Surrogate-model predictions

Within estimated hybrid DFT (HSE06), oxygen-site nitrogen complexed with hafnium-site silver in polar orthorhombic HfO2 (Pca21, No. 29) (remark: shallow levels aren't counted) is found to have a (0/-) thermodynamic transition level above the valence band edge of 2.5 eV.
Aluminum-site zinc complexed with nitrogen-site arsenic in wurtzite AlN was studied in ML-hybrid DFT (HSE06) (remark: shallow levels aren't counted), where its (0/-) thermodynamic transition level above the valence band edge equals 2.29 eV.
Molybdenum-site yttrium complexed with molybdenum-site niobium in 2H-MoS2 was studied in ML-estimated hybrid DFT (HSE06) (remark: shallow levels aren't counted), where its (2-/3-) thermodynamic transition level above the valence band edge equals 1.04 eV.
Within surrogate hybrid DFT (HSE06), tin-site lithium complexed with tin-site potassium in α-OSn (remark: shallow levels aren't counted) is found to have a (-/2-) thermodynamic transition level above the valence band edge of 0.35 eV.
Cobalt at an interstitial site complexed with cerium-site yttrium in ceria (CeO2) (Fm-3m, No. 225) was studied in ML-predicted hybrid DFT (HSE06) (remark: shallow levels aren't counted), where its (0/-) thermodynamic transition level above the valence band edge equals 3.29 eV.
Within ML-predicted hybrid DFT (HSE06), gallium-site tungsten complexed with nitrogen-site phosphorus in α-GaN (remark: shallow levels aren't counted) is found to have a (3+/2+) thermodynamic transition level above the valence band edge of 1.16 eV.
Within estimated hybrid DFT (HSE06), aluminum-site titanium complexed with oxygen-site sulfur in θ-Al2O3 (remark: shallow levels aren't counted) is found to have a (+/0) thermodynamic transition level above the valence band edge of 3.62 eV.
Within surrogate hybrid DFT (HSE06), manganese at an interstitial site complexed with lanthanum-site titanium in hexagonal La2O3 (remark: shallow levels aren't counted) is found to have a (0/-) thermodynamic transition level above the valence band edge of 4.34 eV.
Nitrogen-site carbon complexed with boron-site arsenic in h-BN was studied in ML-predicted hybrid DFT (HSE06) (remark: shallow levels aren't counted), where its (+/0) thermodynamic transition level above the valence band edge equals 3.46 eV.
Within surrogate hybrid DFT (HSE06), the oxygen vacancy complexed with scandium-site phosphorus in cubic O3Sc2 (Ia-3, No. 206) (remark: shallow levels aren't counted) is found to have a (+/0) thermodynamic transition level above the valence band edge of 4.14 eV.
Within estimated hybrid DFT (HSE06), manganese at an interstitial site complexed with oxygen-site phosphorus in C-type O3Y2 (remark: shallow levels aren't counted) is found to have a (0/-) thermodynamic transition level above the valence band edge of 4.28 eV.
Within ML-estimated hybrid DFT (HSE06), oxygen-site fluorine complexed with zirconium-site barium in monoclinic O2Zr (P21/c, No. 14) (remark: shallow levels aren't counted) is found to have a (+/-) thermodynamic transition level above the valence band edge of 1.44 eV.
Al on Ge's site next to In on Ge's site in diamond-cubic Ge (Fd-3m) was studied in surrogate hybrid DFT (HSE06) (remark: shallow levels aren't counted), where its (-/2-) thermodynamic transition level above the valence band edge equals 0.37 eV.
Silicon-site nickel complexed with hafnium-site niobium in hafnon (HfO4Si) was studied in ML-hybrid DFT (HSE06) (remark: shallow levels aren't counted), where its (+/0) thermodynamic transition level above the valence band edge equals 1.57 eV.
Silicon-site sulfur complexed with carbon-site fluorine in 4H-CSi (P63mc, No. 186) was studied in ML-hybrid DFT (HSE06) (remark: shallow levels aren't counted), where its (3+/2+) thermodynamic transition level above the valence band edge equals 1 eV.
Titanium-site niobium complexed with titanium-site silver in anatase (O2Ti) was studied in ML-hybrid DFT (HSE06) (remark: shallow levels aren't counted), where its (2+/+) thermodynamic transition level above the valence band edge equals 0.67 eV.